C18H12Cl2N2O (No. 2), (001) facet by ML-DFT-r2SCAN => IP 5.4 eV
Ga8SbAs4P3 (No. 55), (010) facet by ML-r²SCAN+rVV10 => IP 5.0 eV